1. amorphous GeMgOxNy (Ge:Mg = 95:5, O:N = 88:12): ML-DFT-r2SCAN (remark: a learned potential made the glass) energy of formation (E_form) -1.92 eV atom⁻¹
2. amorphous Al45Y38Si17 oxide: ML-DFT-r2SCAN (remark: a learned potential made the glass) energy of formation (E_form) -3.37 eV atom⁻¹
3. amorphous Sb0.15Te0.2Se0.65: ML-r2SCAN+D3 (remark: a learned potential made the glass) energy of formation (E_form) 0.00 eV atom⁻¹
4. amorphous SiAlTiOxNy (Si:Al:Ti = 80:15:5, O:N = 77:23): ML-DFT-r2SCAN (remark: a learned potential made the glass) energy of formation (E_form) -2.44 eV atom⁻¹
5. amorphous Mg51Si29Ta20 oxide: ML-DFT-r2SCAN (remark: a learned potential made the glass) energy of formation (E_form) -2.94 eV atom⁻¹
6. amorphous La44Al41Sb15 oxide: ML-DFT-r2SCAN (remark: a learned potential made the glass) energy of formation (E_form) -3.18 eV atom⁻¹
7. amorphous Ga0.1Ge0.16Te0.26Se0.48: ML-r2SCAN+D3 (remark: a learned potential made the glass) energy of formation (E_form) -0.18 eV atom⁻¹
8. amorphous Si0.59La0.36Ti0.05O1.82: ML-DFT-r2SCAN (remark: a learned potential made the glass) energy of formation (E_form) -3.25 eV atom⁻¹
9. amorphous GaAlOxNy (Ga:Al = 60:40, O:N = 83:17): ML-DFT-r2SCAN (remark: a learned potential made the glass) energy of formation (E_form) -2.29 eV atom⁻¹
10. amorphous SiAlYOxNy (Si:Al:Y = 65:29:6, O:N = 64:36): ML-DFT-r2SCAN (remark: a learned potential made the glass) energy of formation (E_form) -2.27 eV atom⁻¹
11. amorphous Ge0.74Si0.18Sb0.08: ML-r2SCAN+D3 (remark: a learned potential made the glass) energy of formation (E_form) -0.16 eV atom⁻¹
12. amorphous Ta0.57Si0.35Zr0.08O2.285: ML-DFT-r2SCAN (remark: a learned potential made the glass) energy of formation (E_form) -2.95 eV atom⁻¹
13. amorphous Si0.74La0.26O1.87: ML-DFT-r2SCAN (remark: a learned potential made the glass) energy of formation (E_form) -3.13 eV atom⁻¹
14. amorphous Ga0.13Ge0.38Sb0.16S0.33: ML-r2SCAN+D3 (remark: a learned potential made the glass) energy of formation (E_form) -0.19 eV atom⁻¹
15. amorphous Al45Mg40Te15 oxide: ML-DFT-r2SCAN (remark: a learned potential made the glass) energy of formation (E_form) -2.77 eV atom⁻¹
16. amorphous Si55La23Mg22 oxide: ML-DFT-r2SCAN (remark: a learned potential made the glass) energy of formation (E_form) -3.14 eV atom⁻¹